Rough figures, taken from calculations and perturbed at random

We ran approximate HSE06 on Al on Si's site next to In on Si's site in diamond cubic Si and found that its transition level above valence band (0/-1) is 0.63 eV.
We ran approximate HSE06 on a complex of Ta on the Hf site and the Hf vacancy in HfZrO4 in Pc (an ordered alloy) (remark: Ta_Hf–v_Hf(-4) may not be converged; Ta_Hf–v_Hf(-5) may not be converged) and found that its transition level above valence band (-4/-5) is 5 eV.
We ran approximate HSE06 on the nearest-neighbour pair of Si on the Al sublattice and interstitial H in alpha-Al2O3 in R-3c and found that its complex binding energy, Si_Al(+1) + H_i(+1) → Si_Al–H_i(+2) is -0.34 eV.
When Zr on Hf's site next to interstitial H in baddeleyite-type HfO2 is calculated with approximate HSE06, the binding energy when E_F lies at mid-gap is 0.27 eV.
When substitutional B on the C site as a nearest neighbour of an interstitial C atom in 4H-SiC is calculated with approximate HSE06 (remark: B_C–C_i(+3) has rearranged away from the named sites; B_C–C_i(+2) has rearranged away from the named sites), the thermodynamic +3/+2 level above the valence band is 1.12 eV.
When a nearest-neighbor pair of magnesium in place of one gallium atom and substitutional lithium on the gallium sublattice in wurtzite GaN in P63mc is calculated with approximate HSE06 (remark: the host may rearrange around Li_Ga–Mg_Ga(0)), the 0/-1 charge-state transition energy above the VBM is 0.8 eV.
We ran approximate HSE06 on the nearest-neighbour pair of Cu at an interstitial site and a single Sn atom replacing Si in α-quartz SiO2 (remark: the host may rearrange around Sn_Si–Cu_i(-1)) and found that its ε(+1/-1) − E_V is 4.61 eV.
When interstitially diffusing He carrying total charge 0 in Ga2O3 in C2/m (β-phase) is calculated with approximate r2SCAN, the rate-limiting migration barrier (along [0 1 0]) is 0.08 eV.